Estimates, from a fitted model

Columns: ML-estimated c-axis length [nm]; ML-estimated bulk modulus K [GPa]; ML-estimated thermal conductivity κ [W m⁻¹ K⁻¹]
KSn$_{4}$P$_{3}$ (space group R$\bar{3}$m, No. 166), 2.05 35.0 3.83
Y$_{2}$Mn$_{5}$F$_{14}$ (space group I4$_{1}$/amd, No. 141), 0.66 86 2.38
KVF$_{5.88}$Cl$_{0.12}$ (space group R$\bar{3}$, No. 148), 0.98 11.9 1.27
BaIr$_{2}$O$_{6}$ (space group P4$_{2}$/mnm, No. 136), 0.55 119 6.1
Na$_{3}$CoN$_{5.95}$P$_{0.05}$O$_{12}$ (space group R$\bar{3}$, No. 148), 1.24 27.9 1.66
HfCl2 (space group R3m), 1.65 47.5 7.1
Ge$_{4}$Co$_{11}$SeO$_{18}$ (space group I$\bar{4}$m2, No. 119), 1.01 163 4.71
Ba$_{5}$Er$_{8}$Pb$_{4}$O$_{21}$ (space group I4/m, No. 87), 0.73 111 1.41
Co$_{2.16}$Al$_{0.84}$Sn$_{2}$S$_{2}$ (space group R$\bar{3}$m, No. 166), 1.75 102 6.0
TiRuPt2 (space group P4/mmm), 0.453 256 39.0
LiScF4 (space group I41/a), 0.92 78 5.1
Ba5InGa5 (space group P-6m2), 1.10 30.5 3.38
Ba$_{3}$Mn$_{2}$P$_{6}$K$_{6}$O$_{24}$ (space group R$\bar{3}$c, No. 167), 1.76 56 1.66
SrAlAu (space group P6/mmm, No. 191), 0.61 62 20.0
HfFe$_{0.2}$Al$_{1.8}$ (space group P6$_{3}$/mmc, No. 194), 0.91 128 10.9
BeCo2F8 (space group I41cd), 1.09 25.9 2.69
NaTcF6 (space group R-3), 1.35 10.0 1.91
Ce$_{2}$MgMnS$_{5}$ (space group I4/mcm, No. 140), 1.05 67 1.28
ScB$_{2}$Rh$_{2}$Se (space group I4/mmm, No. 139), 0.83 178 12.2
SrCd$_{4}$Co$_{2}$ (space group P4$_{2}$/mnm, No. 136), 0.459 66 13.6
S$_{4}$HgAs$_{2}$ (space group R$\bar{3}$m, No. 166), 1.03 21.5 0.92
ScZnFeO$_{4}$ (space group R$\bar{3}$m, No. 166), 1.74 174 7.0
YB$_{2}$Pt$_{2}$ (space group I4/mmm, No. 139), 0.96 189 20.3
Pr3Si10 (space group P63/mmc), 0.88 86 18.1
HoCoP (space group P$\bar{6}$2m, No. 189), 0.54 132 4.43
YFe$_{1.69}$Ni$_{0.31}$Ge$_{2}$ (space group I4/mmm, No. 139), 1.18 111 6.7
PrCoCdO4 (space group #139), 1.39 142 3.04
Zn$_{0.63}$Co$_{0.37}$P$_{2}$O$_{4}$ (space group P4$_{2}$/mbc, No. 135), 0.95 49.8 2.50
TlOsF$_{6}$ (space group R$\bar{3}$, No. 148), 0.94 16.4 0.88
NdOs$_{2}$Si$_{2}$ (space group I4/mmm, No. 139), 1.01 152 25.7
NNa$_{4}$Zn$_{2}$BO$_{3}$Cl$_{2}$ (space group R32, No. 155), 1.57 40.8 1.62
Sm$_{3}$Co$_{29}$Ge$_{4}$B$_{10}$ (space group P4/nmm, No. 129), 0.72 200 7.6